hexagonal vanadium diselenide (VSe$_{2}$) (#194), (11-20) facet, from the bulk band edges by ML-r²SCAN+rVV10 => valence band maximum below the vacuum level 5.40 eV
scheelite-type CaWO$_{4}$(001)/cubic GaAs(110) interface, fit 2 by ML-r²SCAN+rVV10 (remark: this method failed a lab check) => work of separation 0.40 J m-2
rhombohedral Ba$_{2}$Nb$_{15}$O$_{32}$ (#148), Vac$_{\mathrm{Ba}}$ (q = 0), Ba-rich regime by ML-r²SCAN => defect formation enthalpy ΔH$_{f}$ 4.61 eV
monoclinic Tl$_{2}$Ge$_{2}$Se$_{5}$(20-1) (#15) by ML-r²SCAN+rVV10 => valence band maximum below the vacuum level 5.44 eV
orthorhombic BaZnF$_{4}$(110) on tetragonal CaHCl(001) by ML-r²SCAN+rVV10 with HSE06 band edges => valence band offset (film relative to the substrate) -1.65 eV
orthorhombic La$_{4}$Ga$_{2}$CuSn$_{3}$W$_{2}$ (#71) by ML-GGA-PBEsol => shear modulus μ 41.6 GPa
orthorhombic La$_{3}$Cu$_{4}$Sn$_{4}$ (#71), Vac$_{\mathrm{Sn}}$ (q = 0), Sn-rich regime by ML-r²SCAN => defect formation enthalpy ΔH$_{f}$ 2.49 eV
amorphous (La$_{2}$O$_{3}$)$_{0.374}$(SiO$_{2}$)$_{0.561}$(Y$_{2}$O$_{3}$)$_{0.065}$ by an ML model of a learned potential => volumetric mass density 4.92 g/cc
PdCu3 on ZnO(10-10) by ML-r²SCAN => interfacial energy 1.42 J m-2
orthorhombic zinc silicon nitride (ZnSiN$_{2}$) (#33), (210) facet by ML-r²SCAN+rVV10 => valence band maximum below the vacuum level 5.69 eV
Pd solute in Co at 400 K by ML-r²SCAN => grain-boundary segregation free energy ΔG$_{seg}$ -0.32 eV
CaTiSiO5 (Cc) by ML-r²SCAN => ε$_{∞}$ 4.04
monolayer SnO on PtTe2 by ML-r²SCAN+rVV10 with HSE06 band edges (remark: this method failed a lab check) => φ$_{Bn}$ 2.05 eV
triclinic K$_{4}$Na$_{2}$TeO$_{6}$(100) (#2) by ML-r²SCAN => surface formation energy 0.50 J m-2
amorphous Ti86Al14 oxynitride with 51% N by ML-r²SCAN+rVV10 (remark: a learned potential made the glass) => ΔE$_{f}$ -2.31 eV/atom
orthorhombic Mn$_{7}$Co$_{32}$CuAgAu$_{7}$(001) (#26) by ML-r²SCAN => surface formation energy 1.09 J m-2